Estimates, from a fitted model

# ML-estimated fundamental band gap [electron-volts]; ML-estimated bulk modulus K [GPa]; ML-estimated formation enthalpy [eV atom⁻¹]; ML-estimated highest phonon frequency [cm⁻¹]
La₂PCoO₆ = 2.49, 140, -3.1, 881
Ca₂MgTeO₆ = 4.30, 140, -2.7, 767
YbTaS₄ = 1.74, 59, -1.5, 397
LiV0.16FeP1.84O7 = 2.47, 69, -2.4, 1246
SnO8Al4I2 = 3.82, 76, -2.6, 972
CsAlV₂BHO₉ = 2.99, 49, -2.5, 1786
PrSCl = 2.94, 66, -2.6, 295
KNaN₂O₄ = 3.12, 20, -1.0, 1335